Crystal, Symmetry, Functional, Effective mass (holes) [m_0]
Ba2 Mn1 Te5 Zr1, Cmc2_1, ML-r2SCAN+rVV10, 1.26
Fe5 Gd2 O30 Sc10 Y3, P2_1, ML-r²SCAN, 5.2
F12 H1 I2 Na1, I4/mcm, ML-r²SCAN, 10.0
Ge3 Ni4 O12 Sn3 Zn2, C2, ML-r²SCAN, 2.24
Be1 Li2 O2, Ibam, ML-r²SCAN, 2.21
F6 Li1 Sb1, C2/m, ML-r2SCAN+U, 9.1
B1 La3 O6, Pnnm, ML-r²SCAN, 2.83
Hg3 Na6 Pa1 Te12 U2, P4/mnc, ML-r2SCAN+rVV10, 4.3